Calculated results with some random noise added

We ran approximate HSE06 on O at a N site in orthorhombic Si2N2O and found that its +1/-1 thermodynamic level (from VBM) is 4.38 eV.
We ran approximate HSE06 on the first-neighbour pair formed by a single Al atom replacing Si and Mg occupying one Si site in low quartz (SiO2) (remark: Al_Si–Mg_Si(-3) may not be converged) and found that its transition level above valence band (-2/-3) is 4.93 eV.
When the C_O-H_i pair in sapphire (Al2O3) is calculated with approximate HSE06 (remark: C_O–H_i(+5) may not be converged; the host may rearrange around C_O–H_i(+5)), the +5/+3 level relative to the VBM is 1.48 eV.
When the N-on-O substitution directly beside substitutional Si on the Sc site in bixbyite Sc2O3 is calculated with approximate HSE06, the thermodynamic charge transition level (+3/+2) from the valence band is 2.35 eV.
We ran approximate HSE06 on a C atom occupying an O site in cubic In2O3 (remark: C_O(+6) may not be converged; the host may rearrange around C_O(+4)) and found that its transition level above valence band (+6/+4) is 1.62 eV.
We ran approximate HSE06 on chlorine at a sulfur site paired with a Mo_W substitution in 2H-WS2 [P63/mmc] and found that its transition level for +1/0 relative to the VBM is 1.51 eV.
We ran approximate HSE06 on La at a Zr site in Hf0.5Zr0.5O2 in hafnia's polar orthorhombic form, with Hf and Zr in alternate (001) planes (remark: the host may rearrange around La_Zr(+1)) and found that its E(+1/0) − E_VBM is 0.49 eV.
When one Be atom in place of a host Ga atom in the first coordination shell of interstitial H in zinc-blende GaSb [F-43m] is calculated with approximate HSE06 (remark: at or just beyond a band edge in HSE06), the energy of the 0/-2 transition above the valence band top is 0.56 eV.
We ran approximate HSE06 on the Sn-on-Si substitution as a nearest neighbour of the N_Si substitutional defect in diamond cubic Si [Fd-3m] and found that its transition level above valence band (0/-1) is 1.68 eV.
We ran approximate HSE06 on the Al-on-Zr substitution immediately neighbouring substitutional Sc on the Zr site in monoclinic ZrO2 [P21/c] (remark: the host may rearrange around Al_Zr–Sc_Zr(0)) and found that its ε(0/-2) referenced to the valence band edge is 1.46 eV.
We ran approximate HSE06 on the first-neighbour pair formed by C substituting for N and B at a site normally held by Si in β-Si3N4 and found that its thermodynamic charge transition level (+1/0) from the valence band is 1.23 eV.
We ran approximate HSE06 on Ge on Ga's site next to a vacancy of Ga in β-Ga2O3 [C2/m] (remark: the host may rearrange around Ge_Ga–v_Ga(+1)) and found that its transition level above valence band (+1/0) is 0.68 eV.